Estimates for ideal, clean interfaces

ML-r2SCAN+rVV10 predicts that ScPt3(110)/CaNb2O4(100) (remark: this method failed a lab check: work of separation) has a work of interfacial separation of 2.2 J m⁻².

ML-r2SCAN+rVV10 predicts that Pd3Sn(111)/t-HfO2(101) (remark: this method failed a lab check: work of separation) has a work of interfacial separation of 0.9 J m⁻².

ML-r2SCAN+rVV10 gives Ti3AlN(100)/B13C2(0001) a work of interfacial separation of 4 J m⁻².

ML-r2SCAN+rVV10 predicts that RbSmO2(10-11)/LaSeF(10-12) has a work of interfacial separation of 0.8 J m⁻².

ML-r2SCAN+rVV10 predicts that R-3m Bi2Te2S(0001) on Fm-3m SrF2(111) has a work of interfacial separation of 0.3 J m⁻².

ML-r2SCAN+rVV10 predicts that Ni3S2(10-11)/Ta(100) has a work of interfacial separation of 3.8 J m⁻².

ML-r2SCAN+rVV10 predicts that RuAl(110) bonded to CaWO4(001) (remark: this method failed a lab check: a work of adhesion's change between two substrates) has a work of separation (WoS) of 0.9 J m⁻².

ML-r2SCAN+rVV10 gives NbPd3(001)/TiAl3(112) a work of interfacial separation of 4 J m⁻².

ML-r2SCAN+rVV10 gives Po(100)/GdTaO4(001) (remark: this method failed a lab check: work of separation) a work of interfacial separation of 0.3 J m⁻².

ML-r2SCAN+rVV10 predicts that Yb(111)/Ta2AlC(0001) has a work of interfacial separation of 3 J m⁻².

ML-r2SCAN+rVV10 predicts that Pna21 ZnCl2(010) on P42/mnm ZnF2(110) has a work of interfacial separation of 0.7 J m⁻².

ML-r2SCAN+rVV10 predicts that W2C(111)/YN(100) (remark: this method failed a lab check: work of separation) has a work of interfacial separation of 2.8 J m⁻².